Rough figures, taken from calculations and perturbed at random.

Modelling a film of YGa2 on zinc oxide (000-1) (remark: this method failed its lab check) with approximate r²SCAN with HSE06 band edges, one finds that the E_F − E_v at the interface is about 2.7 eV.
Our approximate r²SCAN with HSE06 band edges estimate of the E_F − E_v at the interface for Ti2Pd on c-BN(001) (remark: this method failed its lab check) is about 2.36 eV.
The approximate r²SCAN+rVV10 with HSE06 band edges number for the E_F − E_v at the interface of TbMg (100) [Pm-3m] on CuRhO2 (01-12) [R-3m] (remark: this method failed a lab check: a barrier's change between two metals on one substrate; 4f levels left out) is about 1.47 eV.
[approximate r²SCAN+rVV10 with HSE06 band edges] The E_F − E_v at the interface for MnIr (112) [P4/mmm] on zinc sulfide (110) [F-43m] (remark: this method failed a lab check: a barrier's change between two metals on one substrate) is 2.08 eV.
Based on approximate r²SCAN+rVV10 with HSE06 band edges, the E_F − E_v at the interface for NbIr (100) [P4/mmm] on zinc gallate (100) [Fd-3m] (remark: this method failed a lab check: a barrier's change between two metals on one substrate) is estimated at about 3.3 eV.
Within approximate r²SCAN with HSE06 band edges, the E_F − E_v at the interface for a film of trivanadium silicide on germanium (110) comes to about 0.1 eV.
Next is yttrium disilicide (11-20) [P6/mmm] on lutetium orthovanadate (100) [I41/amd] (remark: this method failed a lab check: a barrier's change between two metals on one substrate), where approximate r²SCAN+rVV10 with HSE06 band edges puts the E_F − E_v at the interface at 3.95 eV.
The approximate r²SCAN with HSE06 band edges prediction for the E_F − E_v at the interface of a film of vanadium on zinc oxide (000-1) (remark: this method failed its lab check) is 2.0 eV.
For a film of Rh2Si on silicon (001), with Cl segregation (remark: this method failed its lab check), the approximate r²SCAN with HSE06 band edges E_F − E_v at the interface is about 0.20 eV.
Approximate r²SCAN with HSE06 band edges predicts the E_F − E_v at the interface for largely disordered Hf3Os in contact with a-HfO2, interfacial oxygen 2 nm⁻² (remark: a learned potential made the glass; doubtful) to be 4.06 eV.
Applied to Fe3Zr in contact with a-ZrO2 (remark: a learned potential made the glass; doubtful), approximate r²SCAN with HSE06 band edges gives the E_F − E_v at the interface as about 4.14 eV.
If you need the E_F − E_v at the interface for a film of titanium nitride on In2AsP (110) (remark: this method failed a lab check: a barrier's change between two contacts on one III–V crystal; this method failed a lab check: a barrier's change between two nitrides or other such compounds on Si or Ge), approximate r²SCAN with HSE06 band edges gives 1.11 eV.
